Throughout this document, values are a machine-learned model's estimates of what the named functional would produce, not calculations or measurements. Some random noise has been added.

If you need the relaxed separation work for TiN(001) on FeB-type TiSi(210) with 10.3 Cl atoms per square nanometre between them (remark: not checked against measurements), ML-DFT-r2SCAN gives 0.7 J m⁻².
The relaxed adhesion energy (work per area to split the interface, minimized over which surface keeps the impurity) that ML-DFT-r2SCAN assigns to the Li(110)/anti-CdI2-type Ta2C(0001) interface with 1.0e15 atoms/cm² of H (remark: not checked against measurements) is 1.72 J m⁻².
The ML-DFT-r2SCAN result for the relaxed work of separation of the Pt(001)/Re-terminated rhenium diboride-type ReB2(0001) interface after the addition of Mn at an areal density of 9.2 nm^-2 (remark: not checked against measurements) is about 5.2 J m⁻².
Here the impurity-modified work of separation for an interface holding O at 12.1 atoms per nm² between Ir(001) and lithium niobate-type LiTaO3(10-10) (remark: not checked against measurements) is given by ML-DFT-r2SCAN as 0.4 J m⁻².
The ML-r2SCAN+rVV10 prediction for the work of adhesion (energy per area to part the interface into relaxed surfaces, leaving the impurity where the energy is lower) of zircon-type YVO4(100) covered first with F at 0.57 monolayer coverage and then with Ru(0001) (remark: this method failed a lab check: a work of adhesion's change between two substrates) is about 1.58 J m⁻².
For an interface holding Al at 3/4 monolayer coverage between Mg(0001) and β-YF3-type YF3(010) (remark: not checked against measurements), the relaxed interfacial work of separation at the ML-DFT-r2SCAN level of theory is about 0.5 J m⁻².
If you need the impurity-modified work of separation for the Cr(110)/Si3N4(10-10) (β-silicon nitride type) junction incorporating O at 7.3 atoms per nm² (remark: this method failed its lab check), ML-r2SCAN+rVV10 gives 1.87 J m⁻².
For a system consisting of the Nb(110)-on-TiO2-terminated cubic perovskite-type BaTiO3(001) interface carrying an amount of F equivalent to 1.08 ML (remark: this method failed a lab check: a work of adhesion's change between two substrates), the ML-r2SCAN+rVV10 work of separation (relaxed, with the impurity staying on whichever surface gives the lower energy) is about 1.0 J m⁻².
The value we adopt for the ML-r2SCAN+rVV10 work of separation after relaxation of CuPd(110) in contact with zircon-type YVO4(100) across an interface containing F at 7.9 atoms per nm² (remark: this method failed a lab check: a work of adhesion's change between two substrates) is about 1.2 J m⁻².
The ML-DFT-r2SCAN number for the impurity-modified work of separation of the Ir(111)/M′-fergusonite-type YTaO4(010) boundary decorated with 2.5 Ti atoms per square nanometre (remark: not checked against measurements) is about 1.0 J m⁻².
We consider the W(110)/rock salt-type NbN(110) boundary decorated with 7.3 O atoms per square nanometre (remark: this method has passed no lab check, and failed one on pairs that react), for which the ML-r2SCAN+rVV10 work of separation (relaxed, with the impurity staying on whichever surface gives the lower energy) is 2.2 J m⁻².
